Neural-network predictions for known or invented materials (not simulated directly).

UBC [I41/amd]
functional: ML-r²SCAN, quasi-harmonic to first order
mean linear thermal expansion at 300 K by r2SCAN: 5.9 10⁻⁶/K

actinium rhodium antimonide Ac₃Rh₃Sb₄ [I4̄3d, No. 220]
functional: ML-r²SCAN, quasi-harmonic to first order
mean linear thermal expansion at 300 K by r2SCAN: 13.3 10⁻⁶/K

La-Lu-Cu-Pd compound La₃LuCu₄Pd₄ [Ima2, No. 46]
functional: ML-r²SCAN, quasi-harmonic to first order
mean linear thermal expansion at 300 K by r2SCAN: 13.7 10⁻⁶/K

sodium tantalum niobium oxide Na₄TaNb₃O₁₂ [R3, No. 146]
functional: ML-r2SCAN meta-GGA
mean linear thermal expansion at 300 K: 13.3 ppm/K

beryllium rhodium phosphide Be₂Rh₆P [Fm3̄m, No. 225]
functional: ML-r²SCAN, quasi-harmonic to first order
mean linear thermal expansion at 300 K by r2SCAN: 9.1 10⁻⁶/K

Mg-In compound Mg₃In₇ [Im3̄m, No. 229]
functional: ML-r2SCAN meta-GGA
mean linear thermal expansion at 300 K: 23.2 ppm/K

ScRuAl [Pnma]
functional: ML-r2SCAN meta-GGA
mean linear thermal expansion at 300 K: 9.0 ppm/K

cadmium indium telluride [R3̄m, No. 166]
functional: ML-r2SCAN meta-GGA
mean linear thermal expansion at 300 K: 11.4 ppm/K

tantalum boride Ta₃B₂ [P4/mbm, No. 127]
functional: ML-r2SCAN meta-GGA
mean linear thermal expansion at 300 K: 4.9 ppm/K

tantalum molybdenum silicide TaMoSi [Pnma, No. 62]
functional: ML-r2SCAN meta-GGA
mean linear thermal expansion at 300 K: 6.2 ppm/K

tin molybdenum oxide Sn₂MoO₅ [Pna2₁, No. 33]
functional: ML-r2SCAN meta-GGA
mean linear thermal expansion at 300 K: 14.2 ppm/K

ordered SnTe₀.₂₅Se₀.₇₅ [R3m, No. 160]
functional: ML-r²SCAN+rVV10
mean linear thermal expansion at 300 K: 13.5 ppm/K

Pt-Cu-In compound Pt₅CuIn₄ [Pmm2, No. 25]
functional: ML-r²SCAN, quasi-harmonic to first order
mean linear thermal expansion at 300 K by r2SCAN: 12.0 10⁻⁶/K

iron aluminum germanide Fe₄AlGe [Cmc2₁, No. 36]
functional: ML-r²SCAN, quasi-harmonic to first order
mean linear thermal expansion at 300 K by r2SCAN: 13.3 10⁻⁶/K

Tb-Mn compound TbMn₂ [Cmcm, No. 63]
functional: ML-r2SCAN meta-GGA
mean linear thermal expansion at 300 K: 14.5 ppm/K

V3B [Pmmn]
functional: ML-r²SCAN, quasi-harmonic to first order
mean linear thermal expansion at 300 K by r2SCAN: 5.9 10⁻⁶/K

P [R-3m]
functional: ML-r²SCAN+rVV10, quasi-harmonic to first order
mean linear thermal expansion at 300 K by r2SCAN: 12.6 10⁻⁶/K

AlB2-type gadolinium diboride
functional: ML-r²SCAN, quasi-harmonic to first order
mean linear thermal expansion at 300 K by r2SCAN: 7.0 10⁻⁶/K

calcium nickel silver boride CaNi₃AgB [P3, No. 143]
functional: ML-r²SCAN, quasi-harmonic to first order
mean linear thermal expansion at 300 K by r2SCAN: 12.8 10⁻⁶/K

Ca-Cu-In compound Ca₂Cu₂In [Immm, No. 71]
functional: ML-r2SCAN meta-GGA
mean linear thermal expansion at 300 K: 18.0 ppm/K

BaSnSb₂S₆ [Pmn2₁, No. 31]
functional: ML-r²SCAN, quasi-harmonic to first order
mean linear thermal expansion at 300 K by r2SCAN: 16.3 10⁻⁶/K

C14H24LiP [P-1]
functional: ML-r2SCAN meta-GGA
mean linear thermal expansion at 300 K: 28.6 ppm/K

Cu-Ag-Y-Ga compound Cu₂Ag₆Y₃Ga₂ [Pmm2, No. 25]
functional: ML-r²SCAN, quasi-harmonic to first order
mean linear thermal expansion at 300 K by r2SCAN: 16.5 10⁻⁶/K

Ce₂H₂TeSe [P3̄m1, No. 164]
functional: ML-r²SCAN+rVV10, quasi-harmonic to first order
mean linear thermal expansion at 300 K by r2SCAN: 12.8 10⁻⁶/K